Estimates for ideal, clean interfaces

| Compound | Theory | Remark | Ideal work of separation [J m-2] |
|---|---|---|---|
| cubic TiN (100) on top of body-centered tetragonal In (101) | surrogate r2SCAN+rVV10 | - | 0.97 |
| C2/m CuAl(001) on R-3m Bi2Te2Se(0001) | surrogate r2SCAN+rVV10 | this method failed a lab check: work of separation | 0.91 |
| trigonal Ge2As2Te5 (0001) on top of vacancy-ordered double perovskite Cs2ZrCl6 (111) | surrogate r2SCAN+rVV10 | - | 0.23 |
| orthorhombic TcP3 (100) on top of rhombohedral Ga2O3 (10-11) | surrogate r2SCAN+rVV10 | - | 1.63 |
| P42/mnm RuO2(101) on Pm-3m TmTl(110) | surrogate r2SCAN+rVV10 | - | 3.35 |
| orthorhombic Y3Ge4 (001) on top of wurtz-stannite Cu2CdSiSe4 (010) | surrogate r2SCAN+rVV10 | this method failed a lab check: work of separation | 0.98 |
| Cmcm Hf3AlN(010) on Fd-3m LaPt2(110) | surrogate r2SCAN+rVV10 | - | 4.17 |
| CsCl-type LiTl (110) on top of monoclinic Ga2Se3 (010) | surrogate r2SCAN+rVV10 | this method failed a lab check: work of separation | 1.11 |
| tetragonal Zr2Si (001) on top of CsCl-type ThTe (111) | surrogate r2SCAN+rVV10 | - | 2.32 |
| C54-structured TiSi2 (010)–Au (001) interface | surrogate r2SCAN+rVV10 | this method has passed no lab check, and failed one on pairs that react | 2.67 |
| cubic SnTe (111) on top of hexagonal MoSe2 (0001) | surrogate r2SCAN+rVV10 | - | 0.29 |
| P63/mmc VP(10-10) on P-6m2 TaN(10-10) | surrogate r2SCAN+rVV10 | - | 1.26 |
| orthorhombic YGe (111) on top of hexagonal PtSn (10-10) | surrogate r2SCAN+rVV10 | - | 1.62 |
| hexagonal Nd (0001) on top of orthorhombic Sr2Ge (001) | surrogate r2SCAN+rVV10 | this method failed a lab check: work of separation | 1.11 |
| Hf(0001) on KTaO3(110) (cubic perovskite structure) | surrogate r2SCAN+rVV10 | this method failed a lab check: a work of adhesion's change between two substrates | 2.29 |
| Pmmn Cu3Ge(001) on P63/mmc Re(0001) | surrogate r2SCAN+rVV10 | - | 3.44 |
| cubic Fe3O4 (100) on top of cubic TiN (100) | surrogate r2SCAN+rVV10 | - | 3.05 |
| α-CdP2 (110) on top of tetragonal SrMoO4 (001) | surrogate r2SCAN+rVV10 | - | 0.59 |
| cubic RbI (110) on top of cuprite Cu2O (110) | surrogate r2SCAN+rVV10 | - | 0.8 |
| monoclinic TiO (001) on top of tetragonal Nb5Te4 (110) | surrogate r2SCAN+rVV10 | - | 1.32 |
| fcc Pb (111) on top of orthorhombic CaAg (111) | surrogate r2SCAN+rVV10 | - | 1.26 |
| AlB2-type YSi2 (11-20) on top of hexagonal Be (0001) | surrogate r2SCAN+rVV10 | - | 1.87 |
| P-31m Li2ZrF6(10-10) on Pmn21 Ag3PS4(100) | surrogate r2SCAN+rVV10 | - | 0.29 |
| δ-Ni2Si (100) on top of monoclinic ZrS3 (001) | surrogate r2SCAN+rVV10 | this method failed a lab check: work of separation | 1.49 |
| orthorhombic RbO (011) on top of trigonal Te (10-10) | surrogate r2SCAN+rVV10 | - | 0.39 |
| PtSi (011)–Ir (001) interface | surrogate r2SCAN+rVV10 | this method has passed no lab check, and failed one on pairs that react | 4.39 |
| β-Mo2N (101) on top of rhombohedral BaTiF6 (11-20) | surrogate r2SCAN+rVV10 | this method failed a lab check: work of separation | 0.98 |
| Im-3m W(110) on I4/m Nb5Se4(110) | surrogate r2SCAN+rVV10 | - | 2.5 |
| tetragonal Ti2N (110) on top of orthorhombic V3B4 (001) | surrogate r2SCAN+rVV10 | - | 5.2 |
| P63/mmc Pm(0001) on I-4 Zr3Te(101) | surrogate r2SCAN+rVV10 | - | 2.15 |
| hexagonal AlB2 (10-11) on top of TiSi2 (001) [Fddd] | surrogate r2SCAN+rVV10 | - | 2.6 |
| L10 NbIr (101) on top of orthorhombic P (010) | surrogate r2SCAN+rVV10 | this method failed a lab check: work of separation | 2.55 |